Q: What does ML-r2SCAN give for CdAl$_2$O$_4$ (cadmium aluminate) [Pnma]?
A: The high-frequency dielectric constant ε$_∞$ is 3.74.

Q: What does ML-HSE06 give for CaNi(CS3)2 [R-3]?
A: The high-frequency dielectric constant ε$_∞$ is 5.85.

Q: What does ML-r2SCAN give for Sn$_3$Mg$_2$Ca$_3$Se$_8$ [Cc]?
A: The optical dielectric constant calculated with r2SCAN is 9.6.

Q: What does ML-r2SCAN give for InKTe$_2$ [R-3m]?
A: The optical dielectric constant calculated with r2SCAN is 7.66.

Task: estimate the ML-r2SCAN+U and HSE06 result for TaRuCd$_2$O$_6$ [P2$_1$/m].
Answer: high-frequency dielectric constant ε$_∞$ 5.90

Q: What does ML-r2SCAN give for PtZn$_3$O$_5$ [Pmn2$_1$]?
A: The optical dielectric constant calculated with r2SCAN is 5.72.

Q: What does ML-r2SCAN give for ScRbSe$_2$ [R-3m]?
A: The optical dielectric constant calculated with r2SCAN is 5.70.

Task: estimate the ML-HSE06 result for NbSr$_2$N$_3$ [C2/c].
Answer: high-frequency dielectric constant ε$_∞$ 5.19

Task: estimate the ML-r2SCAN and r2SCAN+rVV10 result for AlGaMgTe$_3$Se [P1].
Answer: high-frequency dielectric constant ε$_∞$ 6.68

Q: What does ML-HSE06 give for Li2Si(OH)6·2H2O [P21/c]?
A: The high-frequency dielectric constant ε$_∞$ is 2.21.

Task: estimate the ML-HSE06 result for Bi$_3$GaZn$_2$Te$_6$ [P-6m2].
Answer: high-frequency dielectric constant ε$_∞$ 18.2

Task: estimate the ML-r2SCAN result for AlInGa2O6 [I4mm].
Answer: high-frequency dielectric constant ε$_∞$ 3.70